Compound, Space group, Method, Formation energy [eV atom⁻¹]
orthorhombic SrZnNi2F8, "Cmmm, no. 65", ML-r2SCAN+U, -2.8
tetragonal La2(Mo2O4)(SO4)2, "I-4, no. 82", ML-r2SCAN+rVV10, -2.4
triclinic C15Na24N2O4, "P1, no. 1", ML-r2SCAN+rVV10, -0.3
trigonal RaCu2ReBr2Cl6, "P3, no. 143", ML-DFT-r2SCAN, -1.2